Rough figures, taken from calculations and perturbed at random

HfO2 in Pca21, F on O's site next to a vacancy of Hf
functional: approximate HSE06 hybrid DFT
remark: F_O–v_Hf(+1) can rearrange into a lower defect; the host may rearrange around F_O–v_Hf(+1); the host may rearrange around F_O–v_Hf(0); F_O–v_Hf can rearrange into a lower defect
donor level (1+/0) above Ev: 1 eV

α-quartz silicon dioxide, B–Zr defect pair (B_Si–Zr_Si)
functional: approximate HSE06 hybrid DFT
remark: the host may rearrange around B_Si–Zr_Si(+1)
donor level (1+/0) above Ev: 0.71 eV